Machine-learning estimates, not calculations

Calculations on an orthorhombic YGe(010)/tetragonal Bi2O2Se(103) junction with surrogate r2SCAN+rVV10 (remark: this method failed a lab check: work of separation) yield a work of separation of 1.84 J/m².

With surrogate r2SCAN+rVV10, we obtain for a hexagonal TiB2(0001)/hexagonal WB2(0001) junction a work of separation of 8.44 J/m².

With surrogate r2SCAN+rVV10, we obtain for a cubic LuS(100)/C11b TaNi2(001) junction a work of separation of 2.42 J/m².

With surrogate r2SCAN+rVV10, we obtain for a perovskite Ti3AlN(100)/tetragonal FePt(001) junction a work of separation of 4.08 J/m².